# Learned estimates of DFT results for materials that may not exist (not calculations)

1. Hf-Ni-Al compound HfNi2Al3 (space group P6/mmm, no. 191): ML-DFT-r2SCAN bandwidth of hyperbolic dispersion 0.000 eV
2. YTe2Se (space group Cmcm): ML-r²SCAN+rVV10 bandwidth of hyperbolic dispersion 1.468 eV
3. La-Ru-Au-In compound LaRuAuIn (space group R3m, no. 160): ML-DFT-r2SCAN bandwidth of hyperbolic dispersion 0.000 eV
4. calcium zirconium tin telluride (Ca3Zr2SnTe5) (space group I4/mmm, no. 139): ML-r²SCAN+rVV10 bandwidth of hyperbolic dispersion 0.138 eV
5. calcium zirconium rhodium boride (Ca2Zr3Rh2B4) (space group Fmmm, no. 69): ML-DFT-r2SCAN bandwidth of hyperbolic dispersion 0.000 eV
6. Sc-Cu-Al compound Sc2CuAl (space group P4/mmm, no. 123): ML-DFT-r2SCAN bandwidth of hyperbolic dispersion 0.000 eV
7. SmCuSn (space group P63cm): ML-DFT-r2SCAN bandwidth of hyperbolic dispersion 0.001 eV
8. Nb-Co-Rh-Ga compound NbCoRhGa (space group I-4m2, no. 119): ML-DFT-r2SCAN bandwidth of hyperbolic dispersion 0.000 eV
9. Mg-Ta-Ag compound MgTaAg2 (space group P4/mmm, no. 123): ML-DFT-r2SCAN bandwidth of hyperbolic dispersion 0.000 eV
10. titanium osmium arsenide (Ti2Os3As) (space group P-3m1, no. 164): ML-DFT-r2SCAN bandwidth of hyperbolic dispersion 0.000 eV
11. Ba-Ca-In-Bi compound Ba2Ca21In7Bi10 (space group P4mm, no. 99): ML-r²SCAN+rVV10 bandwidth of hyperbolic dispersion 0.058 eV
12. La7AsBr12 (space group R-3, no. 148): ML-r²SCAN+rVV10 bandwidth of hyperbolic dispersion 0.180 eV
13. LiRhSn4 (space group Imm2): ML-DFT-r2SCAN bandwidth of hyperbolic dispersion 0.000 eV
14. Nb2Cu6PtRh2Au (space group P63/mmc, no. 194): ML-DFT-r2SCAN bandwidth of hyperbolic dispersion 0.000 eV
15. Sr3YAl2In14Pd2 (space group P2/m, no. 10): ML-DFT-r2SCAN bandwidth of hyperbolic dispersion 0.000 eV
16. scandium titanium boride (ScTiB3) (space group Cmcm, no. 63): ML-DFT-r2SCAN bandwidth of hyperbolic dispersion 0.000 eV
17. Hf4Ta2Si8Ir3Rh3 (space group I-4m2, no. 119): ML-DFT-r2SCAN bandwidth of hyperbolic dispersion 0.000 eV
18. Ca-Mg-In compound Ca2MgIn8 (space group P4/mmm, no. 123): ML-DFT-r2SCAN bandwidth of hyperbolic dispersion 0.000 eV
19. Tb-Pt-Be compound TbPt2Be2 (space group I4/mmm, no. 139): ML-DFT-r2SCAN bandwidth of hyperbolic dispersion 0.000 eV
20. CsY9In4B2N4 (space group P3m1, no. 156): ML-r²SCAN+rVV10 bandwidth of hyperbolic dispersion 0.013 eV
21. Ta-Nb-Pd compound Ta6NbPd (space group Cmmm, no. 65): ML-DFT-r2SCAN bandwidth of hyperbolic dispersion 0.000 eV
22. Hf-Mg-In-Au compound HfMg8InAu8 (space group P4/mmm, no. 123): ML-DFT-r2SCAN bandwidth of hyperbolic dispersion 0.000 eV
23. MnAu3Al (space group Cmcm): ML-DFT-r2SCAN bandwidth of hyperbolic dispersion 0.000 eV
24. LaSc2Pd2 (space group I4/mmm): ML-DFT-r2SCAN bandwidth of hyperbolic dispersion 0.000 eV